amorphous S-Pt-Ge (35 at.% Pt and 15 at.% Ge, balance S) was studied in ML-r²SCAN+rVV10 (remark: a learned potential made the glass), where its average bond distance equals 2.437 Å.

Within ML-r²SCAN+rVV10, amorphous Sb62Al38 oxynitride with 55% N (remark: a learned potential made the glass) is found to have an average bond distance of 2.046 Å.

Within ML-r²SCAN+rVV10, amorphous tantalum zirconium silicon oxide (Ta0.67Zr0.17Si0.16O2.335) (remark: a learned potential made the glass) is found to have an average bond distance of 1.946 Å.

Within ML-r²SCAN+rVV10, amorphous Y45Ti41Na14 oxynitride with 20% N (remark: a learned potential made the glass) is found to have an average bond distance of 2.196 Å.

Within ML-r²SCAN+rVV10, amorphous La46Ti31Ni23 oxide (remark: a learned potential made the glass) is found to have an average bond distance of 2.273 Å.

Within ML-r²SCAN+rVV10, amorphous aluminum silicon magnesium oxide (Al0.7Si0.18Mg0.12O1.53) (remark: a learned potential made the glass) is found to have an average bond distance of 1.803 Å.

Within ML-r2SCAN, Zr-Si-Ni-Au glass (13 at.% Si, 12 at.% Ni and 10 at.% Au, balance Zr) (remark: a learned potential made the glass) is found to have an average bond distance of 3.040 Å.

W-Ir-Ta glass (31 at.% Ir and 15 at.% Ta, balance W) was studied in ML-r2SCAN (remark: a learned potential made the glass), where its average bond distance equals 2.847 Å.

Within ML-r²SCAN+rVV10, amorphous GeZnON (27.9 at.% Ge, 10.3 at.% Zn, 53.1 at.% O and 8.7 at.% N) (remark: a learned potential made the glass) is found to have an average bond distance of 1.865 Å.

Within ML-r²SCAN+rVV10, amorphous Ga44Zn44W12 oxide (remark: a learned potential made the glass) is found to have an average bond distance of 1.917 Å.

amorphous Sr-As-Hf-Se (23 at.% As, 20 at.% Hf and 12 at.% Se, balance Sr) was studied in ML-r²SCAN+rVV10 (remark: a learned potential made the glass), where its average bond distance equals 3.106 Å.

Co-Fe-Nb-B glass (30 at.% Fe, 20 at.% Nb and 19 at.% B, balance Co) was studied in ML-r2SCAN (remark: a learned potential made the glass), where its average bond distance equals 2.537 Å.

Within ML-r2SCAN, Zr-Co-C glass (40 at.% Co and 13 at.% C, balance Zr) (remark: a learned potential made the glass) is found to have an average bond distance of 2.799 Å.

amorphous magnesium zinc silicon oxide (Mg0.75Zn0.2Si0.05O1.05) was studied in ML-r²SCAN+rVV10 (remark: a learned potential made the glass), where its average bond distance equals 2.001 Å.

Within ML-r²SCAN+rVV10, amorphous Si0.051N0.949:H (1 at.% H, density 2.803 g/cm³) (remark: a learned potential made the glass) is found to have an average bond distance of 1.585 Å.

amorphous magnesium scandium tantalum oxide (Mg0.61Sc0.31Ta0.08O1.275) was studied in ML-r²SCAN+rVV10 (remark: a learned potential made the glass), where its average bond distance equals 2.056 Å.

Within ML-r²SCAN+rVV10, amorphous B29Si29Ba27La15 oxide (remark: a learned potential made the glass) is found to have an average bond distance of 2.249 Å.

Within ML-r²SCAN+rVV10, amorphous lanthanum tantalum aluminum zirconium oxide (La0.48Ta0.26Al0.2Zr0.06O1.79) (remark: a learned potential made the glass) is found to have an average bond distance of 2.259 Å.

amorphous hafnium aluminum niobium lead oxide (Hf0.34Al0.3Nb0.24Pb0.12O1.85) was studied in ML-r²SCAN+rVV10 (remark: a learned potential made the glass), where its average bond distance equals 2.054 Å.

amorphous Sr60Sn23Mg17 oxide was studied in ML-r²SCAN+rVV10 (remark: a learned potential made the glass), where its average bond distance equals 2.369 Å.

amorphous Te-Ca-Sn (27 at.% Ca and 16 at.% Sn, balance Te) was studied in ML-r²SCAN+rVV10 (remark: a learned potential made the glass), where its average bond distance equals 2.862 Å.

amorphous S-Te-Si (35 at.% Te and 18 at.% Si, balance S) was studied in ML-r²SCAN+rVV10 (remark: a learned potential made the glass), where its average bond distance equals 2.343 Å.

Within ML-r²SCAN+rVV10, amorphous barium silicon zirconium lanthanum oxide (Ba0.36Si0.26Zr0.22La0.16O1.56) (remark: a learned potential made the glass) is found to have an average bond distance of 2.394 Å.

amorphous Si51Y33B16 oxynitride with 48% N was studied in ML-r²SCAN+rVV10 (remark: a learned potential made the glass), where its average bond distance equals 1.972 Å.